These calculated values have been blurred a little, so none is exact

crystal, symmetry, case, method, remark, result
hexagonal BN, -, Al_B-V_B complex, approximate HSE06, Al_B–v_B(-2) has rearranged away from the named sites, transition level for -1/-2 relative to the VBM 2.79 eV
4H-SiC, -, C on Si's site next to interstitial N, approximate HSE06, C_Si–N_i(+1) can rearrange into a lower defect; the host may rearrange around C_Si–N_i(+1); C_Si–N_i(0) can rearrange into a lower defect; C_Si–N_i can rearrange into a lower defect, location of ε(+1/0) above the valence band edge 1.66 eV
alpha-quartz SiO2, P3221, N on the O sublattice next to As substituting for Si, approximate HSE06, the host may rearrange around As_Si–N_O(-2), energy of the 0/-2 transition above the valence band top 5.86 eV
HfO2, Pca21, N substituting for O with N occupying one O site as its nearest neighbour, approximate HSE06, -, +1/-2 charge-state transition energy above the VBM 2.64 eV
β-Ga2O3, C2/m, Be on Ga's site next to C on O's site, approximate HSE06, -, -1/-2 charge-state transition energy above the VBM 3.83 eV
rutile SnO2, -, F_O-N_O complex, approximate HSE06, F_O–N_O(+6) can rearrange into a lower defect; F_O–N_O(+6) may not be converged; F_O–N_O(+5) may not be converged; the host may rearrange around F_O–N_O(+5); the host may rearrange around F_O–N_O(+6), "+6/+5 level, VBM-referenced -0.44 eV"
β-Si3N4, -, complex of Al replacing a Si atom and C on the N site, approximate HSE06, -, transition level above valence band (0/-1) 1.84 eV
HfZrO4, Pc, "nearest-neighbor pair of substitutional Sr on the Hf sublattice and a Sc atom occupying a Hf site, an ordered alloy", approximate HSE06, the host may rearrange around Sc_Hf–Sr_Hf(+2); the host may rearrange around Sc_Hf–Sr_Hf(+1), +2/+1 charge-state transition energy above the VBM -0.17 eV
zircon-type HfSiO4, -, complex of Si at a site normally held by Hf and a single Al atom replacing Si at nearest-neighbour separation, approximate HSE06, Al_Si–Si_Hf can rearrange into a lower defect, -1/-2 ionization level above the VBM 5.97 eV
C-type Sc2O3, -, Al at a site normally held by Sc and Al on the Sc sublattice side by side, approximate HSE06, -, transition level above valence band (0/-1) 5.57 eV
c-BAs, -, B vacancy, approximate HSE06, -, (-1/-2) level measured from the valence band maximum 1.43 eV
wurtzite GaN, P63mc, first-neighbour pair formed by Ca substituting for Ga and F at an interstitial site, approximate HSE06, Ca_Ga–F_i(+1) can rearrange into a lower defect; Ca_Ga–F_i(0) can rearrange into a lower defect; Ca_Ga–F_i can rearrange into a lower defect, ε(+1/0) referenced to the valence band edge 0.1 eV
wurtzite AlN, -, first-neighbour pair formed by the Zr-on-Al substitution and the C_N substitutional defect, approximate HSE06, -, +1/0 level relative to the VBM 1.04 eV
monoclinic ZrO2, -, substitutional C on the O site paired with Nb at a site normally held by Zr at nearest-neighbour distance, approximate HSE06, -, transition level above valence band (+3/-1) 2.59 eV
Si-I, -, C interstitial immediately neighbouring one Ge atom in place of a host Si atom, approximate HSE06, -, +1/0 charge-state transition energy above the VBM 0.51 eV
sapphire (Al2O3), -, one F atom in place of a host O atom and the Al vacancy on neighbouring sites, approximate HSE06, -, ε(0/-1) referenced to the valence band edge 1.84 eV